Calculated results with some random noise added

Within approximate HSE06, a complex of the Mg_Si substitutional defect and one Mg atom in place of a host Si atom at nearest-neighbour separation in 4H-SiC [P63mc] (remark: Mg_Si–Mg_Si(-4) may not be converged; Mg_Si–Mg_Si can rearrange into a lower defect) is found to have a complex binding energy with E_F at the conduction band's bottom of -1.69 eV.